To the reader: each result here is what a machine-learned model estimates the named functional would give, not a calculation or measurement. Some random noise has been added.

Density functional theory with surrogate r2SCAN+rVV10 puts the relaxed interfacial work of separation for an overlayer of Ag (111) on OsO₂ (101) with an amount of Cr equivalent to 0.46 ML at the buried interface (remark: this method has passed no lab check, and failed one on pairs that react) at 1.83 J m-2.
Estimated relaxed work of separation (cost per unit area of detaching the film, with the impurity on the more favourable face) for IrO₂ (110) coated with Ir (001), with an amount of S equivalent to 0.27 ML at the boundary (remark: this method has passed no lab check, and failed one on pairs that react) (surrogate r2SCAN+rVV10): about 1.30 J m-2.
Q: What is the surrogate r2SCAN meta-GGA interfacial work of separation for Bi (0001) in contact with polar orthorhombic hafnia-structured HfO₂ (110) across an interface containing 11.6 atoms of F per square nanometre (remark: not checked against measurements)? A: 1.3 J m-2.
Modelling an interface holding an amount of B equivalent to 0.17 ML between Cu (111) and La₂SiO₅ (100) (remark: not checked against measurements) with surrogate r2SCAN meta-GGA, one finds that the work of adhesion (energy per area to part the interface into relaxed surfaces, leaving the impurity where the energy is lower) is 1.1 J m-2.
In this work, the relaxed separation work for W (110) bonded to Pd₂Si (11-21) with 7.5e14 atoms/cm² of F in between (remark: not checked against measurements) at the surrogate r2SCAN meta-GGA level is about 0.6 J m-2.
The short answer is that the surrogate r2SCAN+rVV10 interfacial work of separation for Re (0001)/Hf-terminated SrHfO₃ (010) with 13.0 atoms of H per square nanometre between film and substrate (remark: this method failed a lab check: a work of adhesion's change between two substrates) is 0.3 J m-2.
The surrogate r2SCAN meta-GGA data give the film-substrate work of separation (including relaxation, with the impurity remaining on the surface where it is more stable) for Au (111) on PdSi (111) with 1.06 ML of Cl between them (remark: not checked against measurements) as 1.21 J m-2.
Property: interfacial work of separation (both surfaces relaxed, impurity retained by the one that binds it more strongly); system: Nb (110)/tetragonal zirconia-structured ZrO₂ (101) with 13.2 B atoms per square nanometre between film and substrate (remark: not checked against measurements); surrogate r2SCAN meta-GGA value: about 1.4 J m-2.
